Task: estimate the ML-DFT-r2SCAN result for NaLiS3 [P-1].
Answer: static permittivity 9.0

Task: estimate the ML-r2SCAN, with HSE06's ε∞ result for Lu3BO6 [R-3].
Answer: static permittivity 11.1